Surrogate-model predictions

When a Rh (111)/BaCu2O2 (001) stack is calculated with estimated r2SCAN+rVV10 (remark: this method failed a lab check: work of separation), the work of separation per unit area is 1.59 J/m².